* InOI in bilayer form: ML-r2SCAN+rVV10 (remark: this method failed a lab check) interfacial work of separation 0.227 J/m2
* Fr<sub>9</sub>RbCu<sub>2</sub>P<sub>6</sub>Au<sub>6</sub> [Pm]: ML-r2SCAN+rVV10 hole effective mass 1.81 m_0
* trigonal Lu₂MgHfP₄(10-14) surface [P-3c1]: ML-r2SCAN work function Φ 4.31 eV
* CaC<sub>4</sub>H<sub>2</sub>O<sub>4</sub>(H<sub>2</sub>O)<sub>2</sub> in bilayer form: ML-r2SCAN+rVV10 (remark: this method failed a lab check) interfacial work of separation 0.461 J/m2
* P4/mmm FePd(101) on Fd-3m C(111), fit 2: ML-r2SCAN+rVV10 with HSE06 band edges (remark: this method failed a lab check) Φ<sub>Bn</sub> 4.38 eV
* amorphous GeO<sub>1.45</sub>N<sub>0.36</sub> in contact with InAlAs<sub>2</sub>: ML-r2SCAN with hybrid band edges (remark: a learned potential made the glass; this method failed a lab check) electron injection barrier 0.42 eV
* K<sub>3</sub>BiCl<sub>6</sub> [P4<sub>2</sub>/m]: ML-r2SCAN+rVV10 conduction-band effective mass 1.69 m_0
* PdV<sub>8</sub> [I4/mmm]: ML-r2SCAN intrinsic resistivity at 300 K 34.6 uOhm cm
* Zr<sub>2</sub>TiIn<sub>6</sub>N<sub>3</sub> [P-4m2]: ML-r2SCAN intrinsic resistivity at 300 K 26.7 uOhm cm
* LuIn(LaO<sub>3</sub>)<sub>2</sub> [R-3]: ML-r2SCAN ε<sub>elec</sub> from r2SCAN 4.41
* non-crystalline Sn<sub>15.2</sub>Si<sub>8.7</sub>In<sub>7.2</sub>Zn<sub>5.1</sub>O<sub>63.8</sub>: ML-r2SCAN+rVV10 (remark: a learned potential made the glass) formation energy per atom -2.03 eV atom⁻¹
* amorphous Al59Bi24Nb17 oxide: ML-r2SCAN (remark: a learned potential made the glass) dielectric constant κ (static) 15.4